Surrogate-model predictions

estimated HSE06 run on beta-Si3N4 in P63/m, Be_Si-Be_Si pair (remark: shallow levels aren't counted) finished: transition level above valence band (+1/0) = 0.12 eV
estimated HSE06 run on 4H-SiC, substitutional antimony on the carbon sublattice beside boron on the carbon site (remark: shallow levels aren't counted) finished: E_C − ε(+2/+1) = 2.77 eV
ML-predicted r2SCAN run on Al2O3 in R-3c, Sb migration by the interstitial mechanism, corundum, charge +1 finished: diffusion barrier = 1.89 eV
ML-HSE06 run on monoclinic HfO2, interstitial N beside substitutional Ca on the Hf sublattice (remark: shallow levels aren't counted) finished: CBM-referenced depth of ε(+3/+1) = 5.14 eV
ML-estimated HSE06 run on α-quartz SiO2 in P3221, complex of a Cu_Si substitution and a Cu atom at an interstitial site finished: binding energy (positive if they attract) (between neutral defects) = 7.75 eV